1. Tl3Bi2AsSe6 (C2/m): ML-hybrid DFT (HSE06) predicted Eg^dir (with SOC) 0.46 eV
2. KPbYCl6 (P-31c): ML-DFT (r2SCAN) predicted Eg^dir (with SOC) 4.25 eV
3. Cs4Re6S13 (C2/c): ML-r²SCAN+rVV10 predicted Eg^dir (with SOC) 1.59 eV
4. BaSe (Fm-3m): ML-hybrid DFT (HSE06) predicted Eg^dir (with SOC) 2.91 eV
5. MgZnBe2Se4 (I-42m): ML-hybrid DFT (HSE06) predicted Eg^dir (with SOC) 3.48 eV
6. Ba2AcScIn2Ga2Te8 (P2/m): ML-r²SCAN+rVV10 predicted Eg^dir (with SOC) 0.60 eV
7. La5InAg2Se8 (C2/m): ML-r²SCAN+rVV10 predicted Eg^dir (with SOC) 1.30 eV
8. SnO(SeO3) (Ima2): ML-hybrid DFT (HSE06) predicted Eg^dir (with SOC) 4.38 eV